Machine-learning estimates, not calculations

estimated r²SCAN+rVV10 gives a Cs2SnCl6(100) [Fm-3m]/CaZnF4(001) [I41/a] stack a separation work of 0.23 J/m².
estimated r²SCAN+rVV10 predicts that Au(001)/CrB-type NbB(010) (remark: this method has passed no lab check, and failed one on pairs that react) has an ideal work of separation (W_sep) of 3.8 J/m².